Learned estimates of DFT results for possibly hypothetical materials (not first-principles results)

Compound, Theory, Remark, Band offset VBM(In0.875Ga0.125P) − VBM(GaAs) [eV]
InGaP (In fraction 0.875)/GaAs interface on GaAs(110), ML-HSE06 + SOC, this method failed a lab check, -0.27